formula & space group & functional & remark & result \\
\hline
triclinic TeS₂I₂ & #2 & ML-r2SCAN+rVV10 & - & widest phonon gap 174 cm-1 \\
triclinic Dy₂Te₄SeO₁₄ & #2 & ML-DFT-HSE06 & 4f levels left out & predicted band gap with spin-orbit coupling 4.72 eV \\
trigonal AlInSb₂B₃N₃Te₆ & #143 & ML-rev-vdW-DF2 & - & density 5.12 g/cm³ \\
a-Hf₀.₄₇Ga₀.₃₇B₀.₁₆O₁.₇₃₅ & - & ML-r2SCAN+rVV10 & a learned potential made the glass & mean coordination of the cations 5.27 \\